This document contains no calculations or measurements, only machine-learned estimates of what each named method would give. Some random noise has been added.

Within surrogate r2SCAN meta-GGA, the bulk-to-interface segregation energy for an extra Sc atom between lattice sites at the boundary between SiGe(110) and a film of Ir2Si (Co2Si type) (remark: an idealized interface) comes to -2.7 eV.
Checked the surrogate r2SCAN meta-GGA solute segregation energy (energy with the dopant at its preferred interface site less that with it in the semiconductor) for Sb at a site normally held by Si placed at the Os-on-SiGe(001) interface (remark: an idealized interface) and got -0.8 eV.
Next is the CoSi2/Si(111) heterointerface hosting the Li_i defect (remark: an idealized interface), where surrogate r2SCAN meta-GGA puts the segregation energy (final minus initial energy as the dopant leaves the semiconductor interior for the best interface site) at -0.4 eV.
Question: For a substitutional Ga atom at the interface that Si(001) forms with NiGe (MnP type) (remark: an idealized interface), what is the solute segregation energy (energy with the dopant at its preferred interface site less that with it in the semiconductor) in surrogate r2SCAN meta-GGA? Answer: -0.6 eV.
The surrogate r2SCAN meta-GGA functional places the segregation energy (minimum dopant energy over interface sites minus its energy within the semiconductor) for the Pt/Si(111) heterointerface hosting an extra Cu atom between lattice sites (remark: an idealized interface) at -1.8 eV.
The entry for the S_Si substitutional defect at the interface of Pd5B2 on Si(111) (remark: an idealized interface) records the surrogate r2SCAN meta-GGA segregation energy (negative when the best interface site is more stable than a site inside the semiconductor) as -2.1 eV.
At the surrogate r2SCAN meta-GGA level, the interfacial segregation energy for a single vanadium interstitial at the plane of contact between MgIn (relaxed from COD 1538230) and Si(001) (remark: an idealized interface) is about -1.54 eV.
For reference, the surrogate r2SCAN meta-GGA bulk-to-interface segregation energy for TaC (rock salt) on Ge(110) with an extra Li atom between lattice sites at the interface (remark: an idealized interface) is -0.4 eV.
The short answer is that the surrogate r2SCAN meta-GGA segregation energy (minimum dopant energy over interface sites minus its energy within the semiconductor) for substitutional B on the Si site located at the Si(111)/Pb (fcc) boundary (remark: an idealized interface) is -0.31 eV.
The table lists the surrogate r2SCAN meta-GGA best-site segregation energy for Y3Au2 on Si(001) with C on a host lattice site at the interface (remark: an idealized interface) as -1.5 eV.
For the segregation energy per atom (most stable interface position minus a position inside the semiconductor) of a single Ga atom replacing Si at the buried interface of Nb3Sn (relaxed from COD 1523423)-covered Si(110) (remark: an idealized interface), surrogate r2SCAN meta-GGA yields -1.3 eV.
For the Na_i defect at the interface between Pd5B2 (relaxed from COD 1525620) and Si(111) (remark: an idealized interface), surrogate r2SCAN meta-GGA gives the bulk-to-interface segregation energy as about -2.6 eV.
In this work, the bulk-to-interface transfer energy (dopant energy at the best interface site minus that in the semiconductor) for the RhSn2 (relaxed from COD 1523795)/Si(001) heterointerface hosting a single N interstitial (remark: an idealized interface) at the surrogate r2SCAN meta-GGA level is -2.3 eV.
The interfacial segregation energy (energy at the preferred interface site, taking the semiconductor interior as zero) that surrogate r2SCAN meta-GGA assigns to an extra W atom between lattice sites at the Ag/SiGe(001) interface (remark: an idealized interface) is -0.79 eV.
For the interfacial segregation energy for a single S atom replacing Si at the interface between a-SrO and SiGe(001) (remark: an idealized interface; a learned potential made the glass), the surrogate r2SCAN meta-GGA value is -1.3 eV.
